CuAcO3 in Pbcm
functional: ML-r2SCAN
electronic polarizability: 11 Å³ per formula unit

Pd3Mg2O8 in C2/m
functional: ML-r2SCAN
position of the strongest infrared absorption band: 529 cm⁻¹

LuNa3I6 in C2
functional: ML-r²SCAN+rVV10
Young's modulus (Y): 18 GPa

ordered HfGa1.5Al0.5 in Cmmm
functional: ML-r2SCAN
ρ0 × λ: 17 ×10⁻¹⁶ Ω m²